| crystal | space group | theory | ρ(300 K) [μΩ·cm] |
|---|---|---|---|
| Nb4WCN6 | P2/c, No. 13 | ML-r2SCAN | 84 |
| Sr2MgRh2O7 | I4/mmm | ML-r2SCAN | 67 |
| LaYScTe3 | P2_1/m, No. 11 | ML-r2SCAN | 115 |
| BaMn9Co3Sb4C3 | P2, No. 3 | ML-r2SCAN | 128 |
| HfZrNiP | P21/m | ML-r2SCAN | 41.0 |
| Cu3TeS2 | Imm2, No. 44 | ML-r2SCAN | 35.1 |
| ZnGa2 | Fm-3m | ML-r2SCAN | 9.1 |
| La5Sc5Tl2Ge2 | Fmm2, No. 42 | ML-r2SCAN | 190 |
| CaZrO | R3m, No. 160 | ML-r2SCAN | 55 |
| Cs2Li2As | I4/mmm | ML-r2SCAN | 44.3 |
| CsSn2Ge3 | C2/m | ML-r2SCAN | 77 |
| SrY4Ag5 | P4/mmm | ML-r2SCAN | 25.5 |
| Mn2V6NiRuW2 | P-3m1 | ML-r2SCAN | 43.0 |
| Er7Ti3In7Ru2Rh8 | P2_1, No. 4 | ML-r2SCAN | 98 |
| PtSbS | P2_13, No. 198 | ML-r2SCAN | 73 |
| Co3Al5Ge | C2/m, No. 12 | ML-r2SCAN | 36.8 |
| GaSc3As2 | Cmc2_1, No. 36 | ML-r2SCAN | 52 |
| Pt2Te | P6_3/mmc, No. 194 | ML-r2SCAN | 14.9 |
| BaPt13 | Fm-3c | ML-r2SCAN | 30.1 |
| TiInAu5 | P-62m | ML-r2SCAN | 36.5 |
| La8Sn5Bi | I-4 | ML-r2SCAN | 235 |
| Hf3Ge2S | Immm | ML-r2SCAN | 24.5 |
| Er3TlS | Pnma, No. 62 | ML-r2SCAN | 94 |
| Sr10Sn10O | Immm | ML-r2SCAN | 210 |